PdTe on 6H-SiC(0001); ML-r²SCAN with HSE06 band edges (remark: this method failed a lab check); electron barrier: 1.0 eV
Sn4As3 on top of 3C-SiC (100); ML-r²SCAN with HSE06 band edges (remark: this method failed a lab check); electron barrier: 0.3 eV
PdZn on top of ZnO (000-1); ML-r²SCAN with HSE06 band edges (remark: this method failed a lab check); electron barrier: 0.2 eV
CoSn2 on top of Si (100), with segregated Ge; ML-r²SCAN with HSE06 band edges (remark: this method failed a lab check); electron barrier: 0.6 eV
Sc3In on top of O-terminated diamond (110); ML-r²SCAN with HSE06 band edges (remark: this method failed a lab check); electron barrier: 3.4 eV
Pd2As on top of AlN (0001); ML-r²SCAN with HSE06 band edges (remark: this method failed a lab check); electron barrier: 2.5 eV
YPd3 on Si(110), with segregated S; ML-r²SCAN with HSE06 band edges (remark: this method failed a lab check); electron barrier: 0.5 eV
YAu on top of Si (100); ML-r²SCAN with HSE06 band edges (remark: this method failed a lab check); electron barrier: 0.1 eV
ZrRu2 on top of H-terminated diamond (111); ML-r²SCAN with HSE06 band edges (remark: this method failed a lab check); electron barrier: 3.7 eV
PtBi2 on top of BP (110); ML-r²SCAN with HSE06 band edges (remark: this method failed a lab check); electron barrier: 1.3 eV
RhPb2 on top of CdTe (001); ML-r²SCAN with HSE06 band edges (remark: this method failed a lab check); electron barrier: 0.3 eV
Ti3Pd5 on top of AlGaN2 (000-1); ML-r²SCAN with HSE06 band edges (remark: this method failed a lab check); electron barrier: 1.8 eV
Nb3Au on ZnO(0001); ML-r²SCAN with HSE06 band edges (remark: this method failed a lab check); electron barrier: -0.7 eV
TaSi2 on top of α-Ga2O3 (11-20); ML-r²SCAN with HSE06 band edges (remark: this method failed a lab check); electron barrier: 0.3 eV
VNi3 on top of BP (110); ML-r²SCAN with HSE06 band edges (remark: this method failed a lab check); electron barrier: 1.3 eV
NiBi2 on top of SiGe (110); ML-r²SCAN with HSE06 band edges (remark: this method failed a lab check); electron barrier: 0.8 eV
Sc5Si3 on top of O-terminated diamond (110); ML-r²SCAN with HSE06 band edges (remark: this method failed a lab check); electron barrier: 3.2 eV
TiTe on top of AlP (001); ML-r²SCAN with HSE06 band edges (remark: this method failed a lab check); electron barrier: 0.6 eV
Pt3Si on top of GaP (100); ML-r²SCAN with HSE06 band edges (remark: this method failed a lab check); electron barrier: 1.3 eV
PtGe on top of GaP (100); ML-r²SCAN with HSE06 band edges (remark: this method failed a lab check); electron barrier: 1.4 eV
Ti5Sn3 on SiGe(110); ML-r²SCAN with HSE06 band edges (remark: this method failed a lab check); electron barrier: 0.6 eV
RuO2 on top of ZnO (000-1); ML-r²SCAN with HSE06 band edges (remark: this method failed a lab check); electron barrier: 1.3 eV
AuPb2 on β-Ga2O3(100); ML-r²SCAN with HSE06 band edges (remark: this method failed a lab check); electron barrier: 0.4 eV
AuIn2 on top of 3C-SiC (110); ML-r²SCAN with HSE06 band edges (remark: this method failed a lab check); electron barrier: 0.7 eV
Co on top of Si (100), with segregated In; ML-r²SCAN with HSE06 band edges (remark: this method failed a lab check); electron barrier: 0.6 eV
TiAl on top of Si (100), with segregated C; ML-r²SCAN with HSE06 band edges (remark: this method failed a lab check); electron barrier: 0.3 eV
MnSi on F-terminated diamond(001); ML-r²SCAN with HSE06 band edges (remark: this method failed a lab check); electron barrier: 1.5 eV
ZrRu on GaP(110); ML-r²SCAN with HSE06 band edges (remark: this method failed a lab check); electron barrier: 1.1 eV
Nb3Te on top of GaN (0001); ML-r²SCAN with HSE06 band edges (remark: this method failed a lab check); electron barrier: 0.6 eV
ZrRh3 on top of CdS (0001); ML-r²SCAN with HSE06 band edges (remark: this method failed a lab check); electron barrier: -0.2 eV
Ca2In on top of Si (111); ML-r²SCAN with HSE06 band edges (remark: this method failed a lab check); electron barrier: 0.5 eV
TaB on top of Si (110), with segregated Ge; ML-r²SCAN with HSE06 band edges (remark: this method failed a lab check); electron barrier: 0.5 eV